β-In0.5Al0.5GaO3/β-Ga1.25Al0.75O3 (substrate: β-Al1.5In0.25Ga0.25O3(001)) by an ML model of a dielectric-dependent hybrid + SOC (remark: this method failed a lab check) → conduction band offset E_c(second layer) − E_c(first layer) 0.77 eV
SrZrO3/Sr0.5Ba0.5ZrO3 (substrate: Ba0.5Ca0.5Hf0.25Sn0.75O3(001)) by an ML model of a dielectric-dependent hybrid + SOC (remark: this method failed a lab check) → conduction band offset E_c(second layer) − E_c(first layer) -0.32 eV
K0.5Na0.5TaO3/KTaO3 on NaSbO3(001) by an ML model of a dielectric-dependent hybrid + SOC (remark: this method failed a lab check) → conduction band offset E_c(second layer) − E_c(first layer) -0.22 eV
KTa0.75Nb0.25O3/NaTa0.5Sb0.5O3 on KNbO3(001) by an ML model of a dielectric-dependent hybrid + SOC (remark: this method failed a lab check) → conduction band offset E_c(second layer) − E_c(first layer) 0.94 eV
SrGe0.25Sn0.75O3/PbHfO3 (substrate: SrHfO3(001)) by an ML model of a dielectric-dependent hybrid + SOC (remark: this method failed a lab check) → conduction band offset E_c(second layer) − E_c(first layer) 1.15 eV
LaGaO3/AgNbO3 (substrate: SrSnO3(001)) by an ML model of a dielectric-dependent hybrid + SOC (remark: this method failed a lab check) → conduction band offset E_c(second layer) − E_c(first layer) -2.37 eV
β-AlGa0.75In0.25O3/β-Ga2O3 (substrate: β-Al0.5Ga1.5O3(010)) by an ML model of a dielectric-dependent hybrid + SOC (remark: this method failed a lab check) → conduction band offset E_c(second layer) − E_c(first layer) -0.62 eV
β-Ga1.5In0.5O3/β-AlGa0.75In0.25O3 (substrate: β-Al1.25Ga0.75O3(−201)) by an ML model of a dielectric-dependent hybrid + SOC (remark: this method failed a lab check) → conduction band offset E_c(second layer) − E_c(first layer) 0.90 eV
PbZrO3/LaScO3 (substrate: CaSnO3(001)) by an ML model of a dielectric-dependent hybrid + SOC (remark: this method failed a lab check) → conduction band offset E_c(second layer) − E_c(first layer) 2.17 eV
β-Ga0.75Al1.25O3/β-Al0.5In0.25Ga1.25O3 (substrate: β-Al0.5Ga1.5O3(−201)) by an ML model of a dielectric-dependent hybrid + SOC (remark: this method failed a lab check) → conduction band offset E_c(second layer) − E_c(first layer) -0.81 eV
Pb0.5Sr0.5ZrO3/SrZrO3 (substrate: LaLuO3(001)) by an ML model of a dielectric-dependent hybrid + SOC (remark: this method failed a lab check) → conduction band offset E_c(second layer) − E_c(first layer) 0.33 eV
β-AlGa0.5In0.5O3/β-Al0.5In0.25Ga1.25O3 (substrate: β-Ga2O3(010)) by an ML model of a dielectric-dependent hybrid + SOC (remark: this method failed a lab check) → conduction band offset E_c(second layer) − E_c(first layer) 0.19 eV
β-Ga1.25Al0.75O3/β-In0.25Al0.75GaO3 (substrate: β-Al0.25Ga1.75O3(001)) by an ML model of a dielectric-dependent hybrid + SOC (remark: this method failed a lab check) → conduction band offset E_c(second layer) − E_c(first layer) -0.22 eV
KSb0.5Ta0.5O3/CaTiO3 (substrate: SrTiO3(001)) by an ML model of a dielectric-dependent hybrid + SOC (remark: this method failed a lab check) → conduction band offset E_c(second layer) − E_c(first layer) -0.95 eV
KNb0.25Ta0.75O3/Sr0.5Ba0.5TiO3 (substrate: La0.5Y0.5ScO3(001)) by an ML model of a dielectric-dependent hybrid + SOC (remark: this method failed a lab check) → conduction band offset E_c(second layer) − E_c(first layer) 0.11 eV
β-Ga1.25Al0.75O3/β-Ga1.75In0.25O3 (substrate: β-Al0.75In0.25GaO3(001)) by an ML model of a dielectric-dependent hybrid + SOC (remark: this method failed a lab check) → conduction band offset E_c(second layer) − E_c(first layer) -0.80 eV